Machine-learning estimates, not calculations

| Crystal | Functional | Remark | Work of separation [J/m²] |
|---|---|---|---|
| marcasite-type NiSb2 (110) on a fcc Cu (100) substrate | ML-estimated r2SCAN+rVV10 | - | 2.4 |
| orthorhombic MoO3 (100) on a tetragonal Th2N2Te (102) substrate | ML-estimated r2SCAN+rVV10 | - | 1.07 |
| cubic AgBr (110) on a cubic CdS (100) substrate | ML-estimated r2SCAN+rVV10 | - | 0.78 |
| C2/m AlNbO4(20-1) on R-3m Sr3P2O8(01-12) | ML-estimated r2SCAN+rVV10 | - | 1.07 |
| MAX-phase Zr2InN (0001) on an orthorhombic FeB (210) substrate | ML-estimated r2SCAN+rVV10 | - | 4.39 |
| cubic ErSb (100) on a cubic BaO (100) substrate | ML-estimated r2SCAN+rVV10 | this method failed a lab check: work of separation | 0.62 |
| P4/mmm PdHg(101) on P-3m1 Ag2F(10-10) | ML-estimated r2SCAN+rVV10 | - | 1.38 |
| body-centered cubic W (111) on a FeSi-type PdGa (111) substrate | ML-estimated r2SCAN+rVV10 | - | 4.27 |
| Pmmn Cu3Al(100) on P2/c InNbO4(110) | ML-estimated r2SCAN+rVV10 | this method failed a lab check: work of separation | 1.38 |
| cubic YPd3 (111) on a rhombohedral CaCO3 (0001) substrate | ML-estimated r2SCAN+rVV10 | this method failed a lab check: work of separation | 0.82 |
| I4/mcm Co2B(101) on P42/mnm ZnF2(100) | ML-estimated r2SCAN+rVV10 | this method failed a lab check: work of separation | 0.99 |
| monoclinic Sr2Ru3O10 (100) on a B2 ThTe (110) substrate | ML-estimated r2SCAN+rVV10 | - | 4.53 |